Estimates, from a fitted model

Columns: ML-estimated band gap [electron-volts]; ML-estimated H_V [GPa]
Pb0.73SeSn0.27 = 0.07 0.52
LiYSO [P4/nmm] = 4.52 4.19
CsK(NO3)2 = 4.32 0.55
Sb2Ge2O7 = 3.99 4.39
Ag2FeSiSe4 = 1.71 1.96
CsO8W4 = 0.53 11.6
Mg3As1.01P0.99 = 1.39 3.86
MoBr4 = 1.10 1.20
CuPS2 [R-3m] = 2.00 2.86
GaSb0.01N0.99 = 2.99 15.8
CsNdSiS4 = 3.67 2.33
GdIn2.7Ho0.3S6 = 1.38 2.65
SbCuSe = 0.69 2.71
GaFe4Se8 [F-43m] = 0.36 3.10
Sn2SbS1.7Se0.3I3 = 1.57 0.78
Ga2GeHgSe6 = 2.00 2.78